crystal & space group & method & ρ(300 K) [micro-ohm cm] \\
\hline
Ni3Be2Al4 & Imm2 & ML-r²SCAN & 10 \\